Calculated results with some random noise added

Crystal; Space group; System; Functional; Remark; Result
zircon-type ZrSiO4; I4_1/amd; interstitial Ge diffusion, q = +4; approximate HSE06; r2SCAN's barrier changed by +0.51 eV from the smaller supercell to the larger, so it may not be converged in the cell's size; energy barrier for migration along [0 0 1] 0.84 eV
carbon; Fd-3m; interstitial C paired with substitutional Ge (C_i–Ge_C); approximate HSE06; Ge_C–C_i(-2) may not be converged; E_CBM - E(2−/1−) 0.21 eV
cubic scandium oxide; Ia-3; N at the O position paired with F at the O position (NO–FO); approximate HSE06; -; E(1−/0) - E_VBM 5.69 eV
ferroelectric orthorhombic hafnium oxide; -; Si at the Hf position paired with C at the O position (SiHf–CO); approximate HSE06; the host may rearrange around C_O(+4); pairing energy for (C_O–Si_Hf)[4+] formed from C_O[4+] + Si_Hf[0] (energy cost of separating the pair) 3.42 eV
zinc-blende GaP; F-43m; Te on P's site next to a vacancy of Ga; approximate HSE06; -; E(1−/0) - E_VBM 0.04 eV
monoclinic ZrO2; P21/c; Mg on Zr's site next to Si on Zr's site; approximate HSE06; some electrons of Mg_Zr–Si_Zr(-3) may be the host's own; E(3−/2−) - E_VBM 4.64 eV
4H-silicon carbide; -; Si on the C site paired with F at the C position (SiC–FC); approximate HSE06; -; pairing energy for (F_C–Si_C)[1−] formed from F_C[1−] + Si_C[0] (energy cost of separating the pair) 0.89 eV
wurtzite AlN; P63mc; Y on Al's site next to a vacancy of N; approximate HSE06; -; pairing energy for (Y_Al–Va_N)[0] formed from Y_Al[0] + Va_N[0] (energy cost of separating the pair) 1.02 eV
rutile germanium dioxide; -; Sb at the Ge position paired with As at the Ge position (SbGe–AsGe); approximate HSE06; -; pairing energy for neutral pair from neutral constituents (energy cost of separating the pair) 0.81 eV
quartz (silica); P3_221; Mg at the Si position paired with As at the Si position (MgSi–AsSi); approximate HSE06; "As_Si–Mg_Si(-3) has rearranged away from the named sites; the host may rearrange around As_Si–Mg_Si(-3); As_Si–Mg_Si(-3) may not be converged"; pairing energy for (As_Si–Mg_Si)[3−] formed from As_Si[1−] + Mg_Si[2−] (energy cost of separating the pair) -1.44 eV
alpha-alumina; -; interstitial Cu paired with N at the O position (Cu_i–N_O); approximate HSE06; -; E_CBM - E(0/1+) 4.12 eV
hafnium silicate; I4_1/amd; B at the Si position paired with B at the Si position (BSi–BSi); approximate HSE06; -; pairing energy for (B_Si–B_Si)[2−] formed from B_Si[1−] + B_Si[1−] (energy cost of separating the pair) 0.24 eV